1. Mg2GeO4 [Imma], Mg on Ge's site: ML-HSE06 hybrid DFT (remark: further charges may be stable) (0/1−) acceptor level above the valence band 1.14 eV
2. tetragonal BaTe₃(101)/β-BaO₂H₂(101̄) stack: ML-r2SCAN+rVV10 with HSE06 band edges VBO (film relative to the substrate) 1.95 eV
3. CdₓMg₁₋ₓSe (x = 0.9375)–In₀.₆₈₇₅Al₀.₁₈₇₅Ga₀.₁₂₅As heterointerface grown on AlSb(001): ML-HSE06+SOC (remark: this method failed a lab check) VBO (first layer relative to the second layer) -0.85 eV
4. a-Si₀.₆₄Zr₀.₂₆Al₀.₁O₁.₉₅: ML-r2SCAN with HSE06's shift (remark: a learned potential made the glass; this method failed a lab check) predicted E_Tauc 5.85 eV